A machine-learned model estimated all of the following values to approximate the stated functional; they are not calculations or measurements. Some random noise has been added.

For the Au(111)/rutile-type IrO2(110) interface after the addition of 4.2 atoms/nm² of S (remark: not checked against measurements), the surrogate r2SCAN relaxed separation work (lower of the values for leaving the impurity on the film or on the substrate) is 0.7 J/m2.
We consider the Ti(0001)/VSi-ended V3Si(001) (A15 structure) interface after the addition of O at a coverage of 0.60 ML (remark: not checked against measurements), for which the surrogate r2SCAN film-substrate work of separation (including relaxation, with the impurity remaining on the surface where it is more stable) is about 2.57 J/m².
Entry for a layer of TiN(001) on a substrate of TaN(110) (rock salt structure) with Zr at 0.54 monolayer coverage sandwiched between them (remark: not checked against measurements): surrogate r2SCAN relaxed film-substrate work of separation = 1.46 J/m².
At the surrogate r2SCAN level, the work of separation for the Al(111)/CrB-type TaB(111) interface with Si at 0.42 monolayer coverage (remark: not checked against measurements) is 1.4 J/m².
The surrogate r2SCAN+rVV10 functional places the relaxed interfacial work of separation for the Cr(110)/rock salt-type NbN(110) interface after the addition of 3.1 atoms/nm² of O (remark: this method has passed no lab check, and failed one on pairs that react) at about 3.01 J/m2.
The short answer is that the surrogate r2SCAN work of separation for the Cu(001)/Si2N2O(010) (sinoite structure) interface with 5.8 S atoms per square nanometre (remark: not checked against measurements) is about 0.4 J/m².
This section concerns an interface holding 12.8 atoms/nm² of H between Sn(100) and rhombohedral MoB2-type MoB2(10-14) (remark: not checked against measurements), whose relaxed work of adhesion in surrogate r2SCAN is 0.16 J/m2.
The surrogate r2SCAN+rVV10 data give the relaxed work of adhesion for Ag(111) in contact with tetragonal zirconia-type ZrO2(001) across an interface containing 11.6 atoms of Cl per square nanometre (remark: this method failed a lab check: a work of adhesion's change between two substrates) as 0.4 J/m².
For reference, the surrogate r2SCAN film-substrate work of separation (including relaxation, with the impurity remaining on the surface where it is more stable) for the Al(111)/MoO2(010) (tugarinovite structure) stack with an amount of F equivalent to 0.38 ML between the layers (remark: not checked against measurements) is about 1.3 J/m².
As for Os(0001) deposited over Mn at a coverage of 1/3 ML on C54-type TiSi2(010) (remark: this method has passed no lab check, and failed one on pairs that react), the interfacial work of separation with surrogate r2SCAN+rVV10 comes out at 5.2 J/m2.
Surrogate r2SCAN+rVV10 puts the relaxed film-substrate work of separation for the Rh(001)/spinel-type ZnGa2O4(001) junction incorporating Al at an areal density of 8.7 nm^-2 (remark: this method failed a lab check: a work of adhesion's change between two substrates) at 2.8 J/m².
The surrogate r2SCAN+rVV10 functional places the work of separation (relaxed, with the impurity staying on whichever surface gives the lower energy) for the Cu(111)/HfO2(-111) (baddeleyite structure) stack with F impurities at 9.2e14 cm⁻² between the layers (remark: this method failed a lab check: a work of adhesion's change between two substrates) at 1.58 J/m2.
With exchange and correlation described by surrogate r2SCAN, the relaxed work of adhesion for Ru(0001) in contact with SnO2(110) (rutile structure) across an interface containing a sheet density of 4.7e14 F atoms per cm² (remark: not checked against measurements) is 1.8 J/m².
The interfacial work of separation obtained with surrogate r2SCAN for Ag(001) on TaSi2(11-21) (C40 structure) with F at an areal density of 7.8 nm^-2 trapped beneath the film (remark: not checked against measurements) is 0.50 J/m².
Q: What is the surrogate r2SCAN work of adhesion (energy per area to part the interface into relaxed surfaces, leaving the impurity where the energy is lower) for the In(101)/rhombohedral MoB2-type MoB2(10-14) interface with Ti at 11.8 atoms per nm² (remark: not checked against measurements)? A: 2.7 J/m².
What does surrogate r2SCAN give for the work of separation after relaxation of tugarinovite-type MoO2(-101) coated with Sn(100), with P at 0.83 monolayer coverage at the boundary (remark: not checked against measurements)? 0.5 J/m².
Evaluating the interfacial work of separation for Cu(001) on rock salt-type VN(110) with Cr impurities at 8.4e14 cm⁻² where the two meet (remark: this method has passed no lab check, and failed one on pairs that react) with surrogate r2SCAN+rVV10 gives 3.5 J/m².
The surrogate r2SCAN+rVV10 data give the work of separation for Ru(0001)/rutile-type SnO2(110) with 14.0 atoms of Cl per square nanometre between film and substrate (remark: this method failed a lab check: a work of adhesion's change between two substrates) as 0.75 J/m².
